BaMgO$_6$Ti$_2$ [No. 15] by ML-r2SCAN -> predicted least direct gap slope with log volume -1.2 eV
Ba$_2$DyO$_{15}$VW$_3$ [No. 225] by ML-r2SCAN (remark: 4f levels left out) -> predicted least direct gap slope with log volume -1.9 eV
Ba$_2$LaO$_6$Os [No. 225] by ML-r2SCAN -> predicted least direct gap slope with log volume 1.7 eV
BaO$_{23}$P$_6$PbSb$_2$ [No. 143] by ML-r2SCAN+rVV10 -> predicted least direct gap slope with log volume -4.0 eV
BaNb$_{10}$O$_{19}$Si [No. 173] by ML-r2SCAN -> predicted least direct gap slope with log volume -0.2 eV
As$_4$GeSn$_2$ [No. 82] by ML-r2SCAN+rVV10 -> predicted least direct gap slope with log volume -1.3 eV
Rb$_2$S$_3$SeZnZr [No. 8] by ML-r2SCAN -> predicted least direct gap slope with log volume 1.3 eV
Ho$_4$Se$_9$Y$_2$ [No. 165] by ML-r2SCAN+rVV10 (remark: 4f levels left out) -> predicted least direct gap slope with log volume 1.5 eV
AgLa3Te5 [P-3c1] by ML-r2SCAN+rVV10 -> predicted least direct gap slope with log volume 2.1 eV
SrLaAgS3 [Cmcm] by ML-r2SCAN+rVV10 -> predicted least direct gap slope with log volume 0.1 eV
C$_{10}$H$_8$CoN$_6$O$_4$S$_2$ [No. 2] by ML-r2SCAN+rVV10 -> predicted least direct gap slope with log volume 0.3 eV
Co3Mn3Zr2O16 [Cm] by ML-r2SCAN+U -> predicted least direct gap slope with log volume 0.7 eV
CuK$_2$Li$_2$Se$_6$Zn$_3$ [No. 2] by ML-r2SCAN -> predicted least direct gap slope with log volume 0.4 eV
C$_{14}$H$_{15}$N$_3$O [No. 4] by ML-r2SCAN+rVV10 -> predicted least direct gap slope with log volume 0.9 eV
C4H2CrN2O5S [P21] by ML-r2SCAN+rVV10 -> predicted least direct gap slope with log volume 0.5 eV
BiO$_8$RuSc$_2$ [No. 65] by ML-r2SCAN -> predicted least direct gap slope with log volume 0.0 eV
KHoW2O8 [C2/c] by ML-r2SCAN (remark: 4f levels left out) -> predicted least direct gap slope with log volume -0.3 eV
H$_{26}$O$_4$Si$_{14}$ [No. 2] by ML-r2SCAN+rVV10 -> predicted least direct gap slope with log volume 1.3 eV
NiO$_9$Sc$_2$TeV [No. 149] by ML-r2SCAN -> predicted least direct gap slope with log volume 0.9 eV
B$_4$O$_9$Rb$_3$Y [No. 2] by ML-r2SCAN+rVV10 -> predicted least direct gap slope with log volume -4.5 eV
C6H5IO [P212121] by ML-r2SCAN+rVV10 -> predicted least direct gap slope with log volume 1.1 eV
Na$_5$O$_4$PTe [No. 129] by ML-r2SCAN -> predicted least direct gap slope with log volume -4.0 eV
O$_3$Rb$_2$Zr [No. 15] by ML-r2SCAN -> predicted least direct gap slope with log volume -3.9 eV
BaZr(BO3)2 [R-3] by ML-r2SCAN -> predicted least direct gap slope with log volume -0.8 eV
ScTe$_3$Y [No. 62] by ML-r2SCAN+rVV10 -> predicted least direct gap slope with log volume 1.7 eV
CeAsO4 [P21/c] by ML-r2SCAN+U -> predicted least direct gap slope with log volume 1.0 eV
B$_2$Mg$_3$O$_6$ [No. 167] by ML-r2SCAN -> predicted least direct gap slope with log volume -8.1 eV
CsS$_8$Sb$_5$ [No. 8] by ML-r2SCAN+rVV10 -> predicted least direct gap slope with log volume 1.2 eV
CsLiB$_4$H$_6$C$_6$O$_{13}$ [No. 9] by ML-r2SCAN+rVV10 -> predicted least direct gap slope with log volume 0.6 eV
Ba$_2$O$_6$SSr [No. 225] by ML-r2SCAN -> predicted least direct gap slope with log volume -6.8 eV
LaIn3Sc4O12 [Pm] by ML-r2SCAN -> predicted least direct gap slope with log volume -7.1 eV